Q: What does ML-r2SCAN meta-GGA give for cadmium beryllium sulfide (CdBe4S5) (I-4)?
A: The r2SCAN high-frequency relative permittivity is 5.11.

Task: estimate the ML-HSE06 hybrid DFT result for erbium iron copper sulfide (Er4FeCu2S6) (Imm2).
Answer: ε_inf 8.1

Task: estimate the ML-r2SCAN+U+rVV10 and HSE06 result for GdTi16Ge15O47N (P1).
Answer: ε_inf 4.81

Task: estimate the ML-r2SCAN meta-GGA result for strontium tin oxide (Sr2SnO4) (Pbam).
Answer: ε_inf 3.68

Q: What does ML-HSE06 hybrid DFT give for potassium silver chloride (K2AgCl3) (Pnma)?
A: The ε_inf is 2.67.

Task: estimate the ML-r2SCAN meta-GGA result for lithium phosphide (LiP3) (P3_112).
Answer: ε_inf 8.3

Task: estimate the ML-r2SCAN meta-GGA result for strontium fluoride (SrF2) (Fm-3m).
Answer: ε_inf 2.16

Q: What does ML-r2SCAN+U give for Ba2SrZn2NiO6 (Cmcm)?
A: The ε_inf is 4.20.

Q: What does ML-HSE06 hybrid DFT give for silver cobalt fluoride (AgCo2F6) (P-1)?
A: The ε_inf is 4.48.

Task: estimate the ML-r2SCAN meta-GGA result for KSmP4O12 (C2/c).
Answer: ε_inf 2.56

Q: What does ML-r2SCAN meta-GGA give for BaBe2N2 (I4/mcm)?
A: The r2SCAN high-frequency relative permittivity is 5.06.

Task: estimate the ML-r2SCAN and r2SCAN+rVV10 result for copper zirconium selenide (Cu4ZrSe4) (P-43m).
Answer: ε_inf 8.1

Q: What does ML-HSE06 hybrid DFT give for barium strontium zirconium oxide (BaSrZr2O6) (I4mm)?
A: The ε_inf is 4.10.

Task: estimate the ML-r2SCAN+U and HSE06 result for TlGeSe3 (Pbca).
Answer: ε_inf 7.49

Q: What does ML-r2SCAN and r2SCAN+rVV10 give for mercury cadmium sulfide (HgCd3S4) (P-43m)?
A: The ε_inf is 6.26.

Task: estimate the ML-r2SCAN meta-GGA result for rubidium gallium phosphide (RbGaP2) (P2_1).
Answer: r2SCAN high-frequency relative permittivity 6.87

Task: estimate the ML-r2SCAN meta-GGA result for AcNd7B8C8Se8 (Cmce).
Answer: r2SCAN high-frequency relative permittivity 8.8

Q: What does ML-HSE06 hybrid DFT give for La2NiO3F2 (Cccm)?
A: The ε_inf is 3.69.

Q: What does ML-HSE06 hybrid DFT give for strontium chromium zirconium oxide (Sr2CrZrO6) (I4/m)?
A: The ε_inf is 4.90.

Task: estimate the ML-r2SCAN meta-GGA result for Cs7Rb3Tl3Cd3SbTe11 (P-1).
Answer: r2SCAN high-frequency relative permittivity 5.23

Q: What does ML-HSE06 hybrid DFT give for strontium tantalum oxide (Sr3TaO5) (P3m1)?
A: The ε_inf is 4.03.

Q: What does ML-HSEsol give for magnesium cadmium selenide (Mg2CdSe3) (C2)?
A: The ε_inf is 4.77.

Q: What does ML-r2SCAN meta-GGA give for Y3CuO5 (P63/mmc)?
A: The ε_inf is 4.21.

Q: What does ML-HSE06 hybrid DFT give for spinel MgAl2S4?
A: The ε_inf is 5.05.